Surrogate-model predictions

Crystal & Functional & Remark & Work of separation W_sep [J/m^2] \\
\hline
monoclinic MoO2(010) on a cubic Cr(111) substrate & ML-predicted r2SCAN+rVV10 & - & 2.85 \\
trigonal La2O3(01-11) on a rhombohedral Sb2Te3(0001) substrate & ML-predicted r2SCAN+rVV10 & - & 0.42 \\
orthorhombic IrSi(101) on a hexagonal Nb2AlC(0001) substrate & ML-predicted r2SCAN+rVV10 & - & 4.89 \\
Pmn21 AgCd2GaS4(100) on R-3m KLuS2(0001) & ML-predicted r2SCAN+rVV10 & - & 0.43 \\
cubic Y2Ti2O7(110) on a cubic SrCl2(110) substrate & ML-predicted r2SCAN+rVV10 & - & 0.72 \\
cubic Ba2MgWO6(100) on a rhombohedral NaLuS2(10-14) substrate & ML-predicted r2SCAN+rVV10 & - & 1.48 \\
cubic Au(111) on a tetragonal ZnSiAs2(110) substrate & ML-predicted r2SCAN+rVV10 & this method failed a lab check: work of separation & 1.36 \\
orthorhombic Ca2Ga2O5(010) on an orthorhombic RuP2(010) substrate & ML-predicted r2SCAN+rVV10 & - & 1.36 \\
cubic V(100) on a tetragonal VNi3(112) substrate & ML-predicted r2SCAN+rVV10 & - & 4.53 \\
hexagonal Ti3Se4(10-10) on a cubic Co2FeAl(111) substrate & ML-predicted r2SCAN+rVV10 & - & 2.54 \\
tetragonal InBi(102) on a tetragonal FePt(101) substrate & ML-predicted r2SCAN+rVV10 & - & 1.69 \\
cubic LaSn3(110) on a cubic RbBr(100) substrate & ML-predicted r2SCAN+rVV10 & this method failed a lab check: work of separation & 0.36 \\